Estimated by a model fitted to DFT

Within estimated r2SCAN meta-GGA, C interstitial migration in rutile germanium dioxide [P4<sub>2</sub>/mnm] (q=-2) is found to have a migration barrier of 1.76 eV.
Re interstitial migration in bulk 2H-tungsten disulfide [P6<sub>3</sub>/mmc] (q=-1) was studied in estimated HSE06 hybrid DFT, where its migration barrier equals 1.35 eV.